beryllium (0001)/lanthanum aluminate (10−10) / ML-r²SCAN+rVV10 (remark: this method failed a lab check) / work of separation 1.0 J/m²
crystalline Zr3Mg/a-HfO2 stack / ML-r2SCAN (remark: a learned potential made the glass; this method failed a lab check) / effective work function 3.5 eV
As4S4 in P21/c / ML-r²SCAN, quasi-harmonic to first order / mean linear thermal expansion at 300 K by r2SCAN 21 10⁻⁶/K
MgAu4Al2 in P63/mmc / ML-r2SCAN / shear modulus 32 GPa
FeLuMn2O9Sr2 in P2_1/c / ML-r²SCAN+U / bulk modulus 184 GPa
amorphous germanium-silicon-tellurium-selenium (9 at.% Ge, 39 at.% Si, 7 at.% Te and 45 at.% Se) / an ML model of a learned potential / density 3.5 g/cm³
amorphous Te35Ti34B31 oxide / ML-r²SCAN with HSE06's shift (remark: a learned potential made the glass; this method failed a lab check) / estimated Tauc gap 3.8 eV
a-La-Zr-Al-O (cation ratio La:Zr:Al = 61:22:17) / ML-r²SCAN with HSE06's shift (remark: a learned potential made the glass; this method failed a lab check) / estimated Tauc gap 5.3 eV